Approximate values from a learned model for real and hypothetical materials:

ML-r²SCAN+U run on Ca2HoV2FeO8 (space group P21, No. 4) finished: mean electron effective mass = 5 m_e
ML-r²SCAN+U run on FeCr2V3(LuS4)6 (space group P1) finished: mean electron effective mass = 7 m_e
ML-r²SCAN+rVV10 run on CaMn2PbCl12 (space group R3, No. 146) finished: mean electron effective mass = 5 m_e
ML-r2SCAN run on Sc2MgGe4O12 (space group C2/m) finished: mean electron effective mass = 0.5 m_e
ML-r2SCAN run on Ca2SrZn3F12 (space group R-3m, No. 166) finished: mean electron effective mass = 0.6 m_e
ML-r2SCAN run on CuBe3AlO5 (space group R3m, No. 160) finished: mean electron effective mass = 0.9 m_e
ML-r²SCAN+rVV10 run on Ti4Hg4ClO10F3 (space group I4/mmm, No. 139) finished: mean electron effective mass = 0.5 m_e
ML-r2SCAN run on Cs3PbMg2F9 (space group P1, No. 1) finished: mean electron effective mass = 1.6 m_e
ML-r2SCAN run on Ag2Al2SeO6 (space group C2/m) finished: mean electron effective mass = 0.8 m_e
ML-r²SCAN+U run on FrKNi2Rh2F12 (space group C2/m, No. 12) finished: mean electron effective mass = 7 m_e
ML-r²SCAN+rVV10 run on C16H12VO6Se4 (space group P21/c, No. 14) finished: mean electron effective mass = 9 m_e
ML-r2SCAN run on Li8AgGe3PS13 (space group R-3, No. 148) finished: mean electron effective mass = 1.5 m_e
ML-r²SCAN+rVV10 run on C12H14IrF3O2 (space group P-1) finished: mean electron effective mass = 7 m_e
ML-r²SCAN+rVV10 run on C9H7ClCuBi3O2 (space group P-1, No. 2) finished: mean electron effective mass = 1.7 m_e
ML-r2SCAN run on BiVTeO6 (space group I4mm) finished: mean electron effective mass = 2.1 m_e
ML-r2SCAN run on Co3Sc2Si3O12 (space group Ia-3d, No. 230) finished: mean electron effective mass = 10 m_e
ML-r²SCAN+rVV10 run on Be12In12Mo4Se25S15 (space group P-1, No. 2) finished: mean electron effective mass = 3 m_e
ML-r2SCAN run on SrPdUO6 (space group P-31c) finished: mean electron effective mass = 18 m_e
ML-r²SCAN+rVV10 run on C12H16NiO2W8 (space group P-1, No. 2) finished: mean electron effective mass = 3 m_e
ML-r2SCAN run on Fr3K9Na8F20 (space group P1, No. 1) finished: mean electron effective mass = 0.5 m_e
ML-HSE06 with spin-orbit coupling where it matters, over all directions run on MgZrN2 (space group F-43m, No. 216) finished: mean electron effective mass = 0.4 m_e
ML-r2SCAN run on Ba3RaNb2O9 (space group P63/mmc, No. 194) finished: mean electron effective mass = 2.1 m_e
ML-r2SCAN run on La5AgTi2O7S5 (space group Pnma, No. 62) finished: mean electron effective mass = 4 m_e
ML-r²SCAN+rVV10 run on Rb2ZrAs2 (space group P-4m2, No. 115) finished: mean electron effective mass = 0.8 m_e
ML-r2SCAN run on CuHf2(PO4)3 (space group C2/c, No. 15) finished: mean electron effective mass = 2.2 m_e
ML-HSE06 with spin-orbit coupling where it matters, over all directions run on Ba3Zn2O5 (space group Pm, No. 6) finished: mean electron effective mass = 0.5 m_e
ML-r2SCAN run on Cu4MoO5 (space group I-4, No. 82) finished: mean electron effective mass = 1.2 m_e
ML-r2SCAN run on double perovskite La2MgHfO6 finished: mean electron effective mass = 4 m_e
ML-HSE06 with spin-orbit coupling where it matters, over all directions run on SrInAsS (space group P3m1, No. 156) finished: mean electron effective mass = 0.14 m_e
ML-r2SCAN run on Zn2CdSi2GeN6 (space group C2/m, No. 12) finished: mean electron effective mass = 0.3 m_e
ML-r²SCAN+rVV10 run on Sc3ONTe2 (space group Pnma, No. 62) finished: mean electron effective mass = 1.0 m_e
ML-r2SCAN run on Ba(SnF2)5(AsF6)2 (space group Fmmm) finished: mean electron effective mass = 1.3 m_e